| Formula | Space group | Functional | Result |
|---|---|---|---|
| monoclinic MgMn6Cr9In3S25 | Cc | ML-HSE | high-frequency dielectric constant 7.48 |
| monoclinic Al3Ti4Ta2NbO20 | C2/m | ML-HSE | high-frequency dielectric constant 4.58 |
| tetragonal barium strontium oxide Ba7SrO8 | P4/nmm | ML-HSE | high-frequency dielectric constant 3.61 |
| tetragonal NbSiO4 | I4/mmm | ML-HSE | high-frequency dielectric constant 4.11 |
| trigonal barium potassium cobalt fluoride BaKCoF6 | P-31c | ML-PBEsol+U | high-frequency dielectric constant 2.37 |
| orthorhombic BiSI | Pnma | ML-HSE | high-frequency dielectric constant 8.4 |
| monoclinic lanthanum vanadium oxide La2V3O8 | C2/m | ML-HSE | high-frequency dielectric constant 4.64 |
| triclinic Mg2SnSiN4 | P-1 | ML-r²SCAN | high-frequency dielectric constant 4.73 |
| monoclinic Rb2YP2S7 | C2 | ML-r²SCAN and r²SCAN+rVV10 | high-frequency dielectric constant 4.09 |
| Na4Tl2Cd9Te4Se8 | Ima2 | ML-r²SCAN and r²SCAN+rVV10 | high-frequency dielectric constant 6.81 |
| orthorhombic barium copper oxide BaCu2O3 | Immm | ML-r²SCAN | high-frequency dielectric constant 6.68 |
| trigonal calcium platinum molybdenum oxide CaPtMoO6 | P312 | ML-r²SCAN | ε_∞ (r2SCAN) 5.75 |
| Ra3(BO3)Sb | P63/mmc | ML-HSE | high-frequency dielectric constant 4.95 |
| orthorhombic MgAl2SiAs4 | Pmc21 | ML-r²SCAN | ε_∞ (r2SCAN) 8.5 |
| monoclinic silver manganese sulfide Ag2Mn2S3 | C2/c | ML-HSE | high-frequency dielectric constant 6.48 |
| triclinic Sm2Cu(SeO4)2(TeO3)2 | P-1 | ML-HSE | high-frequency dielectric constant 3.39 |
| monoclinic potassium sodium cadmium oxide KNaCd3O4 | Cm | ML-HSE06, on the structure from r²SCAN | high-frequency dielectric constant 3.83 |
| Sr3O(OH)4 | P-3m1 | ML-r²SCAN | ε_∞ (r2SCAN) 2.76 |
| monoclinic sodium lanthanum yttrium telluride Na3LaY2Te6 | C2/m | ML-r²SCAN and r²SCAN+rVV10 | high-frequency dielectric constant 6.52 |
| ZnNiFeGaO5 | Pm | ML-HSE | high-frequency dielectric constant 4.33 |
| hexagonal calcium niobium oxide Ca4Nb2O9 | P63/m | ML-r²SCAN | ε_∞ (r2SCAN) 3.66 |
| orthorhombic barium gallium telluride Ba5Ga4Te10 | Fmm2 | ML-r²SCAN and r²SCAN+rVV10 | high-frequency dielectric constant 7.48 |
| Ac2SiB2SO7 | C2/c | ML-r²SCAN | high-frequency dielectric constant 3.71 |
| hexagonal Y3CuGeSe7 | P63 | ML-r²SCAN and r²SCAN+rVV10 | high-frequency dielectric constant 8.4 |
| triclinic AlCu7SnB6Se3S13 | P-1 | ML-HSE | high-frequency dielectric constant 6.71 |
| tetragonal KC3O5N4H | P4/nmm | ML-r²SCAN | ε_∞ (r2SCAN) 2.75 |
| orthorhombic francium cesium aluminum telluride Fr2CsAl3Te6 | P2221 | ML-HSE06, on the structure from r²SCAN | HSE06 electronic dielectric constant 4.96 |
| Al3AsO4 | P-3m1 | ML-r²SCAN | high-frequency dielectric constant 4.17 |
| monoclinic TlFe(PO4)2 | C2/m | ML-HSE | high-frequency dielectric constant 3.52 |
| Na2Mg4TiF14 | P-1 | ML-HSE | high-frequency dielectric constant 1.96 |
| orthorhombic Mg3ZnSN2 | Cmcm | ML-HSE | high-frequency dielectric constant 5.32 |
| trigonal sodium scandium hafnium sulfide NaScHf2S6 | P-31m | ML-HSE | high-frequency dielectric constant 5.64 |